Estimates, from a fitted model

For each compound: ML-estimated thermal expansion coefficient α [10⁻⁶/K]; ML-estimated thermal conductivity [W/(m K)]; ML-estimated bulk modulus [GPa]; ML-estimated elastic modulus [GPa]
LiBrO₃: 43.2 1.43 30.4 48.0
indium platinum carbide (InPtC): 7.6 17.6 163 163
Hf2SeAs: 9.5 10.1 133 177
Mo0.34V0.66: 7.4 51 216 154
O₁.₉₉Se₀.₀₁Ti: 7.1 7.2 208 266
MnTe₂Fe₆O₁₄: 9.3 2.73 113 120
Lu₂Ti₂Bi₂As₂O₁₅: 5.8 1.79 121 139
Sn₂BSe: 10.8 14.8 58 70